Estimates, from a fitted model

Each compound, then its ML-estimated hardness [HV]
Ti0.19Nb0.81N 2138
SrHoCuS3 293
V2B 2213
ZrB6 2586
TiNbTe 351
Al2CoN4C 1021
monoclinic Al4SiO8 [C2/m, No. 12] 1505
Ti0.3Al0.7N 2515
Co0.9Mg0.1O 673
SbTe 76
Fe0.65Ge0.6O0.35 641
Ni0.96Au0.04 155
Dy4SiC4 769
HfNbYTiZrC5 2093
Hf2MnOs5Si2 1267
diiron trisulfide (Fe2S3) 307